Estimates for ideal, clean interfaces

{"compound": "CuCrO2 (1-102) grown on Ba2ZnN2 (001)", "method": "ML-estimated r2SCAN+rVV10", "work of separation [J/m²]": 1.01}
{"compound": "R-3m LiPb(11-20) on Pm-3m Sr3SnO(100)", "method": "ML-estimated r2SCAN+rVV10", "work of separation [J/m²]": 1.16}
{"compound": "I4/mcm TlInSe2(100) on P21/m Zn3Mo2O9(001)", "method": "ML-estimated r2SCAN+rVV10", "work of separation [J/m²]": 0.9}
{"compound": "I4/mmm Gd2BiO2(001) on F-43m TiNiSn(100)", "method": "ML-estimated r2SCAN+rVV10", "remark": "this method failed a lab check: work of separation", "work of separation [J/m²]": 2.24}